Surrogate-model predictions

We ran estimated HSE06 on Fe(i)(+1) in α-Al2O3 and found that its rate-limiting migration barrier is 2.56 eV.
We ran surrogate HSE06 on the nearest-neighbour configuration of substitutional Nb on the Zr site and a single P atom replacing O in monoclinic ZrO2 (P21/c) (remark: shallow levels aren't counted) and found that its ε(0/-1) referenced to the valence band edge is 4.13 eV.
We ran ML-predicted HSE06 on the La_Ga substitutional defect with the N-on-O substitution as its nearest neighbour in InGaZnO4 (P2/m) (an ordered alloy) and found that its equilibrium binding energy at the conduction band's bottom is -0.17 eV.
When Ti_Be + V_Be complex with charge 0 in BeO (wurtzite) is calculated with surrogate r2SCAN, the migration energy is 2.36 eV.
We ran estimated HSE06 on the Cl_O-La_Si complex in orthorhombic Si2N2O (remark: shallow levels aren't counted) and found that its position of the +2/+1 level above the VBM is 0.38 eV.
We ran surrogate HSE06 on the first-neighbour pair formed by an interstitial Cr atom and an extra Cr atom between lattice sites in diamond (remark: shallow levels aren't counted) and found that its ε(0/-1) − E_V is 5.05 eV.
We ran ML-predicted HSE06 on a nearest-neighbor pair of Li on the Hf site and C replacing a Hf atom in monoclinic HfO2 and found that its energy gain upon C_Hf(0) + Li_Hf(0) → C_Hf–Li_Hf(0) is 1.5 eV.
When substitutional potassium on the silicon sublattice next to the nitrogen vacancy in β-Si3N4 (P63/m) is calculated with ML-predicted HSE06 (remark: shallow levels aren't counted), the 0/-2 charge-state transition energy above the VBM is 2.1 eV.
We ran ML-predicted HSE06 on a Se_O substitution next to the Sn vacancy in rutile SnO2 (P42/mnm) (remark: shallow levels aren't counted) and found that its location of ε(+3/+2) above the valence band edge is 1.05 eV.
We ran ML-predicted HSE06 on the first-neighbour pair formed by an interstitial O atom and substitutional As on the O site in bixbyite In2O3 and found that its pair binding energy at total charge +1 is 2.39 eV.
We ran ML-estimated HSE06 on substitutional Zn on the Al sublattice paired with a N interstitial in wurtzite AlN (remark: shallow levels aren't counted) and found that its +2/+1 level, VBM-referenced is 0.92 eV.
We ran ML-estimated HSE06 on a Ba atom occupying a Zn site next to an O atom at an interstitial site in wurtzite ZnO (P63mc) and found that its charge-conserving binding energy for Ba_Zn(0) + O_i(0) → Ba_Zn–O_i(0) is 0.22 eV.
We ran ML-estimated HSE06 on the Ga_Se-Re_W pair in bulk 2H-WSe2 and found that its binding energy (positive if they attract) (Fermi level at the conduction band's bottom) is 0.76 eV.
We ran ML-predicted r2SCAN on Au-site Zn with an adjacent Au vacancy in Au (fcc) and found that its long-range migration barrier is 0.48 eV.
When a single S atom replacing O with Be on the Zr sublattice as its nearest neighbour in Hf0.5Zr0.5O2 in hafnia's polar orthorhombic form, with Hf and Zr in alternate (001) planes is calculated with ML-HSE06 (remark: shallow levels aren't counted), the position of the +4/+2 level above the VBM is 1.85 eV.
We ran estimated HSE06 on the N_B-V_N complex in bulk hexagonal BN and found that its energy lowering upon pairing, N_B(0) + v_N(+1) → N_B–v_N(+1) is 2.3 eV.
We ran surrogate HSE06 on an interstitial Ni atom next to B occupying one Ga site in wurtzite GaN (P63mc) and found that its binding energy, neutral complex from neutral partners is 0.75 eV.
We ran surrogate HSE06 on S at a site normally held by C next to the Cl-on-C substitution in 4H-SiC and found that its reaction energy gain for Cl_C(+1) + S_C(+2) → Cl_C–S_C(+3) is -0.5 eV.
We ran surrogate HSE06 on a complex of S replacing a Si atom and a K atom at an interstitial site in diamond cubic Si and found that its binding energy (positive if they attract) (between neutral defects) is 0.8 eV.
We ran ML-predicted r2SCAN on C migration by the vacancy mechanism in Sc2O3 (Ia-3) (bixbyite, on O's site, paired with a vacancy of O, charge -2) and found that its migration barrier is 2.99 eV.
When P at a site normally held by O adjacent to an interstitial Cr atom in alpha-quartz GeO2 is calculated with estimated HSE06, the binding energy associated with P_O(0) + Cr_i(+2) → P_O–Cr_i(+2) is 1.17 eV.
We ran ML-HSE06 on the nearest-neighbour pair of W occupying one Ga site and substitutional Y on the Ga site in β-Ga2O3 (remark: shallow levels aren't counted) and found that its transition level for +3/+2 relative to the VBM is 1.8 eV.
When the O vacancy paired with the O vacancy in rock-salt MgO is calculated with estimated HSE06, the reaction energy gain for v_O(+1) + v_O(+1) → v_O–v_O(+2) is -0.28 eV.
We ran ML-HSE06 on iron substituting for silicon paired with a hafnium atom occupying a silicon site in low quartz (SiO2) and found that its binding energy of the pair in charge state 0 is 0.29 eV.